* Ca4MnSe4 (P-1): ML-DFT-r2SCAN hole mass 4.6 mₑ
* monoclinic Al6Ca2Cu2Se3Te9 (P2/c): ML-r²SCAN+rVV10 hole mass 1.08 mₑ
* tetragonal BeCdS2 (I-42d): ML-HSE06 with spin-orbit coupling where it matters, averaged at 300 K avg. mh* at the HSE06 level 0.88 mₑ
* ZnAl2GeN4 (Pmn21): ML-DFT-r2SCAN hole mass 1.49 mₑ
* orthorhombic HMo2NaO7Zn2 (Pnma): ML-DFT-r2SCAN hole mass 4.9 mₑ
* Na2ZnSi2O6 (Fdd2): ML-DFT-r2SCAN hole mass 7.9 mₑ
* triclinic O48Ru11Tc (P1): ML-r²SCAN+rVV10 hole mass 26.6 mₑ
* monoclinic Ag2GeSe2SrTe2 (C2): ML-DFT-r2SCAN hole mass 0.36 mₑ